Surrogate-model predictions

ML-predicted HSE06 run on wurtzite GaN, As in place of one N atom next to La at a Ga site finished: neutral complex dissociation energy = -0.29 eV
ML-predicted HSE06 run on tetragonal SrTiO3 (space group I4/mcm), C_i defect next to one Cu atom in place of a host Sr atom finished: complex binding energy, Cu_Sr(-1) + C_i(-1) → Cu_Sr–C_i(-2) = 1.11 eV
surrogate HSE06 run on wurtzite AlN, Fe on Al's site next to Y on Al's site (remark: shallow levels aren't counted) finished: thermodynamic +1/0 level above the valence band = 0.55 eV
estimated HSE06 run on monoclinic ZrO2, I on the O sublattice and the Na_Zr substitutional defect side by side finished: binding energy (positive if they attract) (I_O(+2) + Na_Zr(+1) → I_O–Na_Zr(+3)) = 2.47 eV
ML-HSE06 run on zinc-blende GaP, first-neighbour pair formed by one Y atom in place of a host Ga atom and S at a site normally held by P finished: fixed-charge binding energy for S_P(+1) + Y_Ga(0) → S_P–Y_Ga(+1) = 0.24 eV
surrogate HSE06 run on cubic AlAs, Ta substituting for Al adjacent to a vacancy left by a missing Al atom (remark: shallow levels aren't counted) finished: ε(+1/0) − E_V = 0.58 eV
estimated HSE06 run on α-quartz SiO2 (space group P3221), complex of P on the Si sublattice and the Si interstitial at nearest-neighbour separation finished: fixed-charge binding energy (q = +1) = 2.12 eV
ML-predicted HSE06 run on HfO2 (space group Pca21), complex of Te occupying one O site and Ta on the Hf sublattice at nearest-neighbour separation finished: binding energy (attraction positive) for Ta_Hf(+1) + Te_O(+2) → Ta_Hf–Te_O(+3) = 0.16 eV